Machine-learning estimates, not calculations

formula & method & remark & result \\
\hline
cubic LiCl (100) on top of perovskite NdScO3 (101) & estimated r2SCAN+rVV10 & - & work of separation per unit area 0.87 J/m^2 \\
hexagonal LaSeF (10-10) on top of rhombohedral NaYS2 (10-14) & estimated r2SCAN+rVV10 & - & work of separation per unit area 0.67 J/m^2 \\
cubic HoTe (100) on top of hexagonal Li3P (10-10) & estimated r2SCAN+rVV10 & this method failed a lab check: work of separation & work of separation per unit area 0.65 J/m^2 \\
tetragonal Pd4S (001) on top of cubic HfW2 (100) & estimated r2SCAN+rVV10 & - & work of separation per unit area 5.6 J/m^2 \\
rhombohedral Ni3S2 (10-11) on top of tetragonal PdS (001) & estimated r2SCAN+rVV10 & this method failed a lab check: work of separation & work of separation per unit area 1.13 J/m^2 \\
Pm-3n Nb3Au(100) on Pm-3m TiRu(110) & estimated r2SCAN+rVV10 & - & work of separation per unit area 4.35 J/m^2 \\
cubic TbHg (100) on top of orthorhombic YAlO3 (001) & estimated r2SCAN+rVV10 & this method failed a lab check: work of separation & work of separation per unit area 1.85 J/m^2 \\
Pnma PtSi(101) on I41/amd Sn(101) & estimated r2SCAN+rVV10 & - & work of separation per unit area 1.89 J/m^2 \\
tetragonal CuAu (110) on top of hexagonal InGaO3 (10-10) & estimated r2SCAN+rVV10 & this method failed a lab check: work of separation & work of separation per unit area 1.28 J/m^2 \\
Fd-3m LuIr2(110) on Cc Cu2GeS3(010) & estimated r2SCAN+rVV10 & this method failed a lab check: work of separation & work of separation per unit area 2.74 J/m^2 \\
fcc Au (100) on top of orthorhombic ZrGe2 (010) & estimated r2SCAN+rVV10 & - & work of separation per unit area 2.73 J/m^2 \\
cubic AlP (110) on top of double perovskite Ca3WO6 (010) & estimated r2SCAN+rVV10 & - & work of separation per unit area 1.99 J/m^2 \\
rhombohedral RbErS2 (0001) on top of tetragonal Ga2Te5 (100) & estimated r2SCAN+rVV10 & - & work of separation per unit area 0.34 J/m^2 \\
orthorhombic CaZrO3 (010) on top of fluorite CaF2 (110) & estimated r2SCAN+rVV10 & - & work of separation per unit area 1.23 J/m^2 \\
P42/mnm MoO2(101) on R-3c InBO3(10-11) & estimated r2SCAN+rVV10 & this method failed a lab check: work of separation & work of separation per unit area 1.46 J/m^2 \\
Au (111)–tetragonal zirconia-type HfO2 (001) interface & estimated r2SCAN+rVV10 & this method failed a lab check: a work of adhesion's change between two substrates & interface separation energy 0.61 J/m^2 \\
Cmcm TiSi2(001) on P63/mmc PtSn(10-10) & estimated r2SCAN+rVV10 & - & work of separation per unit area 1.81 J/m^2 \\
hexagonal Tc (10-11) on top of cubic CuCl (110) & estimated r2SCAN+rVV10 & this method failed a lab check: work of separation & work of separation per unit area 2.15 J/m^2 \\
C15 YNi2 (100) on top of cubic TaC (100) & estimated r2SCAN+rVV10 & - & work of separation per unit area 2.87 J/m^2 \\
cubic TiN (100) on top of orthorhombic CaAg (001) & estimated r2SCAN+rVV10 & - & work of separation per unit area 1.13 J/m^2 \\
cubic TiN (100) on top of CaCu5-type YCo5 (0001) & estimated r2SCAN+rVV10 & - & work of separation per unit area 2.65 J/m^2 \\
fcc Pd (111) on top of hexagonal SrAg5 (0001) & estimated r2SCAN+rVV10 & - & work of separation per unit area 3.09 J/m^2 \\
hexagonal MoC (10-11) on top of cubic NdSe (100) & estimated r2SCAN+rVV10 & - & work of separation per unit area 2.12 J/m^2 \\
Pmmn Cu3Al(100) on P4bm Ba2TiSi2O8(100) & estimated r2SCAN+rVV10 & this method failed a lab check: work of separation & work of separation per unit area 0.83 J/m^2 \\
AlB2-type YSi2 (10-11) on top of orthorhombic Pd7Se4 (100) & estimated r2SCAN+rVV10 & - & work of separation per unit area 2.62 J/m^2 \\
C15 MgCu2 (100) on top of D022 NbGa3 (101) & estimated r2SCAN+rVV10 & - & work of separation per unit area 2.89 J/m^2 \\
cubic TaN (100) on top of tetragonal PdHg (110) & estimated r2SCAN+rVV10 & - & work of separation per unit area 1.83 J/m^2 \\
hexagonal Nd (0001) on top of tetragonal CrO2 (100) & estimated r2SCAN+rVV10 & - & work of separation per unit area 3.67 J/m^2 \\
monoclinic CuAl (001) on top of rhombohedral LiCoO2 (10-14) & estimated r2SCAN+rVV10 & this method failed a lab check: work of separation & work of separation per unit area 2.78 J/m^2 \\
orthorhombic VB (010) on top of tetragonal Mo5Si3 (100) & estimated r2SCAN+rVV10 & - & work of separation per unit area 4.8 J/m^2 \\
Cmcm YSi(111) on Fm-3m RbCl(100) & estimated r2SCAN+rVV10 & this method failed a lab check: work of separation & work of separation per unit area 0.4 J/m^2 \\
Pca21 HfO2(210) on Cmc21 Si2N2O(100) & estimated r2SCAN+rVV10 & - & work of separation per unit area 3.31 J/m^2 \\